Estimates for ideal, clean interfaces

- orthorhombic Ag2SeO4(011)/cubic ZnAl2O4(110): ML-predicted r2SCAN+rVV10 ideal work of separation 1.25 J m-2
- R-3m Sb(0001) on I4/mmm Ba2PbO4(001): ML-predicted r2SCAN+rVV10 (remark: this method failed a lab check: work of separation) ideal work of separation 0.51 J m-2
- P21/m HfSe3(10-1) on R3m Sb2TeSe2(0001): ML-predicted r2SCAN+rVV10 ideal work of separation 0.29 J m-2
- hexagonal MoP(0001)/trigonal Ba5Nb4O15(0001): ML-predicted r2SCAN+rVV10 (remark: this method failed a lab check: work of separation) ideal work of separation 1.51 J m-2
- Al(111) coating on CaSnO3(001): ML-predicted r2SCAN+rVV10 (remark: this method failed a lab check: a work of adhesion's change between two substrates) ideal work of separation 1.94 J m-2
- cubic Ta(110)/orthorhombic K2S3(100): ML-predicted r2SCAN+rVV10 (remark: this method failed a lab check: work of separation) ideal work of separation 3.26 J m-2
- hexagonal ScB2(11-20)/cubic RbF(100): ML-predicted r2SCAN+rVV10 (remark: this method failed a lab check: work of separation) ideal work of separation 0.82 J m-2
- cubic Al(100)/hexagonal YB2(11-20): ML-predicted r2SCAN+rVV10 ideal work of separation 2.35 J m-2
- hexagonal Sc2O2S(0001)/cubic CdTe(111)B: ML-predicted r2SCAN+rVV10 ideal work of separation 0.33 J m-2
- hexagonal RhTe(10-11)/rhombohedral Bi4Te3(10-14): ML-predicted r2SCAN+rVV10 (remark: this method failed a lab check: work of separation) ideal work of separation 1.35 J m-2
- tetragonal CoSn2(110)/hexagonal Ti2GaN(10-11): ML-predicted r2SCAN+rVV10 ideal work of separation 2.18 J m-2
- Ir(001) coating on ZrC(110): ML-predicted r2SCAN+rVV10 (remark: this method has passed no lab check, and failed one on pairs that react) ideal work of separation 5.42 J m-2
- Pm-3m BaZrO3(110) on Fd-3m Y2Ti2O7(110): ML-predicted r2SCAN+rVV10 ideal work of separation 1.51 J m-2
- cubic NaI(100)/SiC(110) [F-43m]: ML-predicted r2SCAN+rVV10 ideal work of separation 0.64 J m-2
- AgMg(110) coating on N-terminated tungsten carbide-structured TaN(10−12): ML-predicted r2SCAN+rVV10 (remark: this method has passed no lab check, and failed one on pairs that react) ideal work of separation 2.15 J m-2
- tetragonal Pb2ZrTiO6(100) [perovskite (110)]/tetragonal PbF4(001): ML-predicted r2SCAN+rVV10 ideal work of separation 1.22 J m-2
- Fm-3m Cu(110) on R-3m RbLaO2(0001): ML-predicted r2SCAN+rVV10 (remark: this method failed a lab check: work of separation) ideal work of separation 0.44 J m-2
- cubic CsCl(110)/cubic PbS(100): ML-predicted r2SCAN+rVV10 ideal work of separation 0.29 J m-2
- cubic CdS(100)/orthorhombic BaPbO3(001): ML-predicted r2SCAN+rVV10 ideal work of separation 1.18 J m-2
- cubic PrMg2(111)/cubic ZrO2(111): ML-predicted r2SCAN+rVV10 (remark: this method failed a lab check: work of separation) ideal work of separation 1.34 J m-2
- cubic HfMo2(100)/cubic Ba3SnO(110): ML-predicted r2SCAN+rVV10 ideal work of separation 1.76 J m-2
- cubic VH2(110)/cubic LiGa(111): ML-predicted r2SCAN+rVV10 ideal work of separation 1.47 J m-2
- tetragonal TiSb2(101)/tetragonal Sn(100): ML-predicted r2SCAN+rVV10 ideal work of separation 1.05 J m-2
- P63/mmc Ru(10-10) on R-3m PdCoO2(01-12): ML-predicted r2SCAN+rVV10 ideal work of separation 3.15 J m-2